Output of a DFT surrogate (not calculations)

With an ML model of a learned potential, we obtain for a-MgGeSbSe (atomic ratio Mg:Ge:Sb:Se = 7:12:33:48) a density of 5.01 g/cm³.
Calculations on Pt5ZrSi (space group P4/mmm, No. 123) with ML-r²SCAN yield a formation energy of -0.98 eV/atom.
Calculations on the (001) surface of Rh4GeSi3 (space group Pm) with ML-r²SCAN yield a work function of 4.51 eV.
With an ML model of a dielectric-dependent hybrid + spin-orbit coupling, we obtain for the Ba0.5Sr0.5TiO3/LaAl0.25Y0.75O3 heterojunction on LSAT(001) (remark: this method failed a lab check) an electron barrier from the first layer into the second of 3.14 eV.
With ML-r²SCAN, we obtain for Bi3YO6 (space group Pc, No. 7) a bulk modulus of 56 GPa.
Calculations on Ta2HfC2 (space group Immm, No. 71) with ML-r²SCAN yield a formation energy of -0.78 eV/atom.
Calculations on strontium substituting for barium (Sr_Ba) in walstromite (Ca2BaSi3O9) with ML-HSE (remark: further charges may be stable) yield a transition level above valence band (+1/0) of 0.84 eV.
Calculations on V3AsO2F16 (space group P21) with ML-r2SCAN+rVV10 yield a shear modulus of 9.7 GPa.
Calculations on Ru3Zn5Al8Ti4 (space group R3m, No. 160) with ML-r²SCAN yield a shear modulus of 74 GPa.
With ML-r2SCAN+rVV10, we obtain for a-Al36.7Te2.8O60.6 (remark: a learned potential made the glass) a Young's modulus of 154 GPa.
With ML-r2SCAN with HSE06 band edges, we obtain for RhPb/6H-SiC (000-1) (remark: this method failed a lab check) an electron barrier of 1.13 eV.
Calculations on amorphous Te20Sb19Se61 with ML-r2SCAN+D3 (remark: a learned potential made the glass) yield a formation energy of -0.03 eV/atom.
Calculations on GaLaCa3Sb4 (space group P-1, No. 2) with ML-r²SCAN yield a phonon-limited resistivity at 300 K of 93 μΩ cm.
Calculations on amorphous B77Si23 oxide with ML-r2SCAN+rVV10 (remark: a learned potential made the glass) yield a formation energy of -2.64 eV/atom.
Calculations on the Mn2AsTe2 bilayer with ML-r2SCAN+rVV10 (remark: this method failed a lab check) yield a work of separation of 0.414 J/m².
With ML-r²SCAN, we obtain for CrLiGe2O6 (space group C2/c, No. 15) a hole mass of 9.7 m_e.